Estimates, from a fitted model

# ML-estimated C11 [GPa]; ML-estimated thermal conductivity k [W/(cm K)]
Pd3Hg: 189 0.67
hexagonal Cd₅FO₁₂P₃ (P6₃/m): 152 0.0190
Ge₂Lu: 141 0.182
CsKBr2: 33.4 0.0122
Co₀.₈Mg₀.₂: 207 0.337
Cu₀.₉₃Au₀.₀₇: 181 2.48
Cl₄GeI₃SrTl: 26.2 0.00337
Al₂F₁₇Fe₃Rb₂: 93 0.0250